At the ML-r²SCAN level, amorphous Ti76Bi13W11 oxide (remark: a learned potential made the glass) shows a static dielectric constant of 29.6. At the ML-r²SCAN level, amorphous 39.1Ta₂O₅·43.8SnO₂·17.2In₂O₃ (remark: a learned potential made the glass) shows a static dielectric constant of 16.6. According to ML-r²SCAN, amorphous 65.3TeO₂·31.1TiO₂·3.6La₂O₃ (remark: a learned potential made the glass) has a static dielectric constant of 23.6. At the ML-r²SCAN level, amorphous Zr39Si38La23 oxide (remark: a learned potential made the glass) shows a static dielectric constant of 15.1. At the ML-r²SCAN level, amorphous Si₀.₅₃Hf₀.₃₉Al₀.₀₈O₀.₅₁₈N₀.₉₆₂ (remark: a learned potential made the glass) shows a static dielectric constant of 13.6. At the ML-r²SCAN level, amorphous As₁₁Sb₂₂Se₆₇ (remark: a learned potential made the glass) shows a static dielectric constant of 19.6. According to ML-r²SCAN, amorphous Si44Co42Zn14 oxide (remark: a learned potential made the glass) has a static dielectric constant of 7.7. At the ML-r²SCAN level, amorphous In76Al10Ga10Sn4 oxide (remark: a learned potential made the glass) shows a static dielectric constant of 15.1. According to ML-r²SCAN, amorphous Zn87Ga7In6 oxide (remark: a learned potential made the glass) has a static dielectric constant of 12.4. According to ML-r²SCAN, amorphous Al65Co18Si12Sr5 oxide (remark: a learned potential made the glass) has a static dielectric constant of 8.8. According to ML-r²SCAN, amorphous Sb₂₀Se₈₀ (remark: a learned potential made the glass) has a static dielectric constant of 16.9. At the ML-r²SCAN level, amorphous Zn₃₅In₉Te₅₁Se₅ (remark: a learned potential made the glass) shows a static dielectric constant of 17.2. According to ML-r²SCAN, amorphous Si44Co37Al19 oxynitride with 82% N (remark: a learned potential made the glass) has a static dielectric constant of 11.3. At the ML-r²SCAN level, amorphous 50.4In₂O₃·42.1GeO₂·7.5SiO₂ (remark: a learned potential made the glass) shows a static dielectric constant of 13.3. At the ML-r²SCAN level, amorphous 48.1Al₂O₃·43WO₃·8.9SrO (remark: a learned potential made the glass) shows a static dielectric constant of 8.8. At the ML-r²SCAN level, amorphous 50.4Y₂O₃·49.6TiO₂ (remark: a learned potential made the glass) shows a static dielectric constant of 21.0. According to ML-r²SCAN, amorphous 50.6ZrO₂·37.1SrO·12.4B₂O₃ (remark: a learned potential made the glass) has a static dielectric constant of 14.8. According to ML-r²SCAN, amorphous 35.1Na₂O·64.9SiO₂ (remark: a learned potential made the glass) has a static dielectric constant of 6.06. According to ML-r²SCAN, amorphous Si₀.₇₂Al₀.₂₈O₀.₄₉₁N₀.₉₁₂ (remark: a learned potential made the glass) has a static dielectric constant of 8.1. According to ML-r²SCAN, amorphous 57.8B₂O₃·27.6SiO₂·14.7P₂O₅ (remark: a learned potential made the glass) has a static dielectric constant of 3.83. According to ML-r²SCAN, amorphous 64.5ZrO₂·29La₂O₃·6.5HfO₂ (remark: a learned potential made the glass) has a static dielectric constant of 24.6. According to ML-r²SCAN, amorphous 58.8Al₂O₃·16.7Li₂O·24.6SnO₂ (remark: a learned potential made the glass) has a static dielectric constant of 9.5. According to ML-r²SCAN, amorphous In63Mo15Ga16Zn6 oxide (remark: a learned potential made the glass) has a static dielectric constant of 16.3. At the ML-r²SCAN level, amorphous 79.5ZrO₂·13.6Ga₂O₃·6.8SnO₂ (remark: a learned potential made the glass) shows a static dielectric constant of 20.1. At the ML-r²SCAN level, amorphous 38.6Al₂O₃·45.7BaO·11.4HfO₂·4.3Ga₂O₃ (remark: a learned potential made the glass) shows a static dielectric constant of 11.2. At the ML-r²SCAN level, amorphous 65.3Al₂O₃·34.7ZrO₂ (remark: a learned potential made the glass) shows a static dielectric constant of 11.6. According to ML-r²SCAN, amorphous As25Ge6Se69 (remark: a learned potential made the glass) has a static dielectric constant of 9.7. According to ML-r²SCAN, amorphous 80.2SiO₂·10.2Nb₂O₅·9.6Ta₂O₅ (remark: a learned potential made the glass) has a static dielectric constant of 6.70. At the ML-r²SCAN level, amorphous Ta62Fe31Hf7 oxide (remark: a learned potential made the glass) shows a static dielectric constant of 18.0. According to ML-r²SCAN, amorphous La₀.₇₁Y₀.₂₄Al₀.₀₅O₀.₆₅₉N₀.₅₆₁ (remark: a learned potential made the glass) has a static dielectric constant of 26.8. According to ML-r²SCAN, amorphous Si₃₂Sb₂₉Te₃₉ (remark: a learned potential made the glass) has a static dielectric constant of 20.6. According to ML-r²SCAN, amorphous 74.2ZrO₂·16.4Nb₂O₅·9.4La₂O₃ (remark: a learned potential made the glass) has a static dielectric constant of 24.0.